Learned estimates of DFT results for real and hypothetical materials.

1. RuAl(110)–CdF2(111) interface: ML-r2SCAN+rVV10 with HSE06 band edges Schottky barrier Φ_n 0.30 eV
2. Sc5B4N2H2 (No. 166): ML-PBEsol modulus of elasticity in shear 147 GPa
3. YLa3N4 (Cm), Zn on La's site, in the growth that favours it most: ML-r2SCAN with HSE06 band edges (remark: further charges may be stable) formation energy with the Fermi level at midgap 2.29 eV
4. Ba2CaB6O12 (No. 148), absolute temperature 300 K: ML-r2SCAN lattice thermal conductivity without isotope scattering 2.07 W/(m K)
5. calcium sulphide (No. 225), sulfur hopping between interstitial positions, path: the easiest: ML-r2SCAN+rVV10 on a learned potential's paths E_mig 0.34 eV
6. C17H13LaF2N2O (No. 2): ML-r2SCAN+rVV10 electron band mass 6.6 m_0
7. Pb0.5Ba0.5TiO3/KNb0.25Ta0.75O3 (substrate: KTa0.75Nb0.25O3(001)): an ML model of a dielectric-dependent hybrid + SOC (remark: this method failed a lab check) valence band discontinuity ΔE_v (positive if higher in Ba0.5Pb0.5TiO3) 0.87 eV
8. ScCu2Ga on O-terminated diamond(001): ML-r2SCAN with HSE06 band edges (remark: this method failed a lab check) Schottky barrier Φ_n 3.56 eV
9. GdPSeS3 (P21/m), Se vacancy: ML-DD-RSH-CAM (remark: further charges may be stable) charge-state transition level (0/1-) referenced to the VBM 2.61 eV
10. BaAu2P4 (No. 70), oxygen at the phosphorus position (O_P): ML-HSE06 (remark: further charges may be stable) charge-state transition level (0/1-) referenced to the VBM 0.44 eV
11. Zn(10-10) contact to single-layer Sb2Te3: ML-r2SCAN+rVV10 with HSE06 band edges (remark: this method failed a lab check) Schottky barrier Φ_n -0.15 eV
12. IrTe2 contact to single-layer PtS2: ML-r2SCAN+rVV10 unrelaxed W_sep 0.33 J/m^2
13. La2CuS4 (P21/c), neutral La vacancy, La-rich: ML-r2SCAN+rVV10 ΔE_f 8.28 eV
14. K2AgIrBr6 (No. 164): ML-r2SCAN+rVV10 bulk modulus B 19.5 GPa
15. rhombohedral KPrTe2(0001)/cubic Rb2O(111) interface: ML-r2SCAN+rVV10 with HSE06 band edges (remark: 4f levels left out) valence band discontinuity ΔE_v (positive if higher in KPrTe2) 0.18 eV
16. cubic K2O(111)/hexagonal MoTe2(0001) interface, fit 2: ML-r2SCAN+rVV10 with HSE06 band edges valence band discontinuity ΔE_v (positive if higher in K2O) 0.23 eV